Neural-network predictions for materials that may not exist (not first-principles results)

* Hf5Rh4Au (space group R-3m): ML-r2SCAN smallest principal Drude plasma energy ħω_p 4.08 eV
* tetragonal La1 Mn2 Si6 (space group P4/mmm): ML-r2SCAN smallest principal Drude plasma energy ħω_p 1.64 eV
* tetragonal Au2 Ba1 Ir2 (space group I4/mmm): ML-r2SCAN smallest principal Drude plasma energy ħω_p 1.96 eV
* Nb4VMo3Ir8 (space group I-43d): ML-r2SCAN smallest principal Drude plasma energy ħω_p 4.42 eV
* orthorhombic B1 S3 Sb1 Se1 (space group Cmcm): ML-r²SCAN+rVV10 smallest principal Drude plasma energy ħω_p 0.61 eV
* tetragonal Ga1 Pt5 Tl1 (space group P4/mmm): ML-r2SCAN smallest principal Drude plasma energy ħω_p 4.45 eV
* orthorhombic Au7 Mg4 Sc5 Sr3 Zn3 (space group Pnma): ML-r2SCAN smallest principal Drude plasma energy ħω_p 1.60 eV
* SnZnSbAl2 (space group I4mm): ML-r2SCAN smallest principal Drude plasma energy ħω_p 3.72 eV
* trigonal Ag1 As4 Pd3 Sr2 (space group P-3m1): ML-r2SCAN smallest principal Drude plasma energy ħω_p 2.38 eV
* Zr2Ag2BSiAs2 (space group P-4m2): ML-r2SCAN smallest principal Drude plasma energy ħω_p 2.32 eV
* orthorhombic Ga2 Hf1 Zn1 (space group Cmcm): ML-r2SCAN smallest principal Drude plasma energy ħω_p 4.20 eV
* cubic Ag9 Al4 Co6 Y8 (space group Pm-3): ML-r2SCAN smallest principal Drude plasma energy ħω_p 1.66 eV
* tetragonal Ga2 Mg1 Ru2 (space group P4/mbm): ML-r2SCAN smallest principal Drude plasma energy ħω_p 1.99 eV
* orthorhombic Mo1 Nb2 Si1 (space group Immm): ML-r2SCAN smallest principal Drude plasma energy ħω_p 3.65 eV
* Sr2Ag4Zn3Ti (space group P-4m2): ML-r2SCAN smallest principal Drude plasma energy ħω_p 2.27 eV
* tetragonal Nb1 O3 Sr1 (space group P4/mbm): ML-r²SCAN+rVV10 smallest principal Drude plasma energy ħω_p 4.70 eV
* orthorhombic Mg1 Mn1 Si1 (space group Pnma): ML-r2SCAN smallest principal Drude plasma energy ħω_p 1.73 eV
* tetragonal Cr1 Mn2 Sb1 (space group P4/nmm): ML-r2SCAN smallest principal Drude plasma energy ħω_p 2.00 eV
* Zr2N (space group P42/mnm): ML-r2SCAN smallest principal Drude plasma energy ħω_p 3.31 eV
* hexagonal Ga3 In6 Ni11 Pt6 Zn2 (space group P-62m): ML-r2SCAN smallest principal Drude plasma energy ħω_p 3.22 eV
* Pt7Al2Sn (space group I4/mmm): ML-r2SCAN smallest principal Drude plasma energy ħω_p 3.28 eV
* orthorhombic Ag5 Ga4 Sr2 (space group Fmmm): ML-r2SCAN smallest principal Drude plasma energy ħω_p 3.61 eV
* tetragonal Ga1 Nb1 Pd6 (space group P4/mmm): ML-r2SCAN smallest principal Drude plasma energy ħω_p 2.20 eV
* tetragonal Ba3 Ca3 Ge8 Ir2 Zr4 (space group P-4m2): ML-r2SCAN smallest principal Drude plasma energy ħω_p 0.73 eV